Surrogate-model predictions

* wurtzite aluminium nitride, C_N-Crᵢ: ML-estimated HSE06 (remark: shallow levels aren't counted) (+2/+3) thermodynamic transition level below the conduction band edge 5.46 eV
* beta-Ga2O3 (C2/m), Fe on Ga's site next to Si on Ga's site: estimated HSE06 (remark: shallow levels aren't counted) (+1/+2) thermodynamic transition level above the valence band edge 0.39 eV
* h-boron nitride, Na_B-O_N: ML-HSE06 (remark: shallow levels aren't counted) (0/+1) thermodynamic transition level above the valence band edge 0.67 eV
* SnO (P4/nmm), Bi migration by the interstitial mechanism, tetragonal, charge +1: ML-estimated r2SCAN migration barrier 0.9 eV